Estimated by a model fitted to DFT

When Mo(110)/diamond-type C(001) is calculated with estimated r2SCAN+rVV10 (remark: this method failed its lab check), the work of separation is 4.22 J/m².
We ran estimated r2SCAN+rVV10 on Fm-3m LaMg3(110) on C2/m Hf2Te(001) and found that its work of separation is 1.41 J/m².
We ran estimated r2SCAN+rVV10 on I4/mmm MoSi2(101) on P213 CoSi(100) and found that its work of separation is 3.39 J/m².
We ran estimated r2SCAN+rVV10 on P63/mmc Os(0001) on P42/mnm TaO2(110) and found that its work of separation is 2.42 J/m².